Surrogate-model predictions

cubic TmAu(100) on top of cubic Co<sub>2</sub>MnSi(111) by ML-predicted r2SCAN+rVV10 -> W<sub>sep</sub> 3.94 J/m²
A15 Nb<sub>3</sub>Au(110) on top of cubic TaC(100) by ML-predicted r2SCAN+rVV10 -> W<sub>sep</sub> 3.37 J/m²
monoclinic CuAl(001) on top of monoclinic Al<sub>2</sub>O<sub>3</sub>(100) by ML-predicted r2SCAN+rVV10 (remark: this method failed a lab check: work of separation) -> W<sub>sep</sub> 0.92 J/m²
tetragonal Nb<sub>3</sub>B<sub>2</sub>(111) on top of cubic Ge(111) by ML-predicted r2SCAN+rVV10 (remark: this method failed a lab check: work of separation) -> W<sub>sep</sub> 3.03 J/m²
cubic FeCo(110) on top of α-Al(100) by ML-predicted r2SCAN+rVV10 -> W<sub>sep</sub> 4.07 J/m²
cubic Ir(110) on top of orthorhombic PtGe<sub>2</sub>(010) by ML-predicted r2SCAN+rVV10 -> W<sub>sep</sub> 3.63 J/m²
tetragonal Ni<sub>3</sub>P(101) on top of cubic LaCd(110) by ML-predicted r2SCAN+rVV10 -> W<sub>sep</sub> 3.02 J/m²
tetragonal YSi<sub>2</sub>(001) on top of antifluorite Li<sub>2</sub>O(111) by ML-predicted r2SCAN+rVV10 (remark: this method failed a lab check: work of separation) -> W<sub>sep</sub> 0.73 J/m²
monoclinic NbAs<sub>2</sub>(001) on top of fluorite ThO<sub>2</sub>(110) by ML-predicted r2SCAN+rVV10 (remark: this method failed a lab check: work of separation) -> W<sub>sep</sub> 1.47 J/m²
fluorite-type PtIn<sub>2</sub>(111) on top of tetragonal BaTe<sub>3</sub>(100) by ML-predicted r2SCAN+rVV10 (remark: this method failed a lab check: work of separation) -> W<sub>sep</sub> 1.2 J/m²
orthorhombic SrZrO<sub>3</sub>(001) on top of cubic TlBr(110) by ML-predicted r2SCAN+rVV10 -> W<sub>sep</sub> 0.83 J/m²
P-3m1 PdTe2(0001) on 4H SiC(0001)A by ML-predicted r2SCAN+rVV10 (remark: this method failed a lab check: work of separation) -> W<sub>sep</sub> 1.41 J/m²
Im-3m K(100) on I4/mcm W2B(101) by ML-predicted r2SCAN+rVV10 -> W<sub>sep</sub> 1.1 J/m²
hexagonal Cd(0001) on top of cubic LaZn(111) by ML-predicted r2SCAN+rVV10 -> W<sub>sep</sub> 1.63 J/m²
trigonal HfSe<sub>2</sub>(0001) on top of tetragonal Zr<sub>3</sub>GeO<sub>8</sub>(001) by ML-predicted r2SCAN+rVV10 -> W<sub>sep</sub> 0.25 J/m²
perovskite YScO<sub>3</sub>(100) on top of tetragonal AlGaAs<sub>2</sub>(112) [zincblende (110)] by ML-predicted r2SCAN+rVV10 -> W<sub>sep</sub> 1.63 J/m²
Fd-3m Si(100) on Pnma Sb2S3(101) by ML-predicted r2SCAN+rVV10 -> W<sub>sep</sub> 1.62 J/m²
hexagonal VB<sub>2</sub>(10-12) on top of cubic Si(110) by ML-predicted r2SCAN+rVV10 (remark: this method failed a lab check: work of separation) -> W<sub>sep</sub> 3.16 J/m²
orthorhombic BaI<sub>2</sub>(101) on top of monoclinic Nb<sub>2</sub>O<sub>5</sub>(100) by ML-predicted r2SCAN+rVV10 -> W<sub>sep</sub> 0.48 J/m²
orthorhombic GeF<sub>2</sub>(101) on top of hexagonal MoSe<sub>2</sub>(0001) by ML-predicted r2SCAN+rVV10 -> W<sub>sep</sub> 0.19 J/m²
cubic Fe(110) on top of cubic LaPd<sub>3</sub>(111) by ML-predicted r2SCAN+rVV10 -> W<sub>sep</sub> 2.9 J/m²
Fm-3m Th(111) on Fd-3m YPt2(111) by ML-predicted r2SCAN+rVV10 -> W<sub>sep</sub> 3.7 J/m²
orthorhombic Pt<sub>2</sub>Ge<sub>3</sub>(001) on top of cubic RbBr(100) by ML-predicted r2SCAN+rVV10 (remark: this method failed a lab check: work of separation) -> W<sub>sep</sub> 0.31 J/m²
orthorhombic HfTe<sub>5</sub>(010) on top of TiSi<sub>2</sub>(021) [Cmcm] by ML-predicted r2SCAN+rVV10 -> W<sub>sep</sub> 0.6 J/m²